Machine-learning estimates, not calculations

yttrium disilicide (001) [I4₁/amd] on a NdCd(100) [Pm3̄m] substrate / surrogate r2SCAN+rVV10 / W_sep: 3.02 J/m2
V₃Ge(100) [Pm3̄n] on a HfRu(100) [Pm3̄m] substrate / surrogate r2SCAN+rVV10 / W_sep: 5.39 J/m2
titanium monoboride (001) [Pnma] on a Na₂PtO₂(010) [Immm] substrate / surrogate r2SCAN+rVV10 (remark: this method failed a lab check: work of separation) / W_sep: 2.08 J/m2
Fd-3m LuIr2(111) on P63/mmc Ti2AlN(0001) / surrogate r2SCAN+rVV10 / W_sep: 5.85 J/m2
barium(110)/BaO-terminated barium titanate (001) stack / surrogate r2SCAN+rVV10 (remark: this method failed a lab check: a work of adhesion's change between two substrates) / W_sep: 0.42 J/m2
molybdenum digermanide (101) [Pnma] on a Cu₃Au(100) [Pm3̄m] substrate / surrogate r2SCAN+rVV10 / W_sep: 3.01 J/m2
strontium carbonate (001) [Pnma] on a ScAl₃C₃(0001) [P6₃/mmc] substrate / surrogate r2SCAN+rVV10 / W_sep: 2.22 J/m2
Hf₃AlN(010) [Cmcm] on a cobalt(0001) [P6₃/mmc] substrate / surrogate r2SCAN+rVV10 / W_sep: 4.46 J/m2